formula, space group, case, method, remark, result
CaTh(PO4)2, "Pnma, no. 62", Zr substituting for Ca (Zr_Ca), ML-r²SCAN with HSE06 band edges, further charges may be stable, transition level above valence band (+1/0) 5.7 eV
Sn, I41/amd, dilute Au solute, ML-r2SCAN, -, heat of solution from its element 0.1 eV
orthorhombic Sb2S3(100)/cubic Ba2MgWO6(100) heterojunction, -, -, ML-r²SCAN+rVV10 with HSE06 band edges, -, valence offset (film less substrate) 1.8 eV
AcMgInTePd6, "P4/mmm, no. 123", -, ML-r2SCAN, -, formation energy -0.7 eV per atom